Machine-learning estimates, not calculations

fcc nickel (110) with an α-Pt2Si (101) overlayer by ML-estimated r2SCAN+rVV10 → work of interfacial separation 3.99 J/m²
orthorhombic bismuth indate (010) with a pyrite-type copper disulfide (110) overlayer by ML-estimated r2SCAN+rVV10 (remark: this method failed a lab check: work of separation) → work of interfacial separation 1.13 J/m²